Mg3NiO4 in I4/mmm by ML-r2SCAN+U and HSE06 => high-frequency relative permittivity 3.47
Hf11Nb3BC12 in Pbcn by ML-PBEsol + spin-orbit coupling => bulk resistivity at room temperature 32.4 μΩ-cm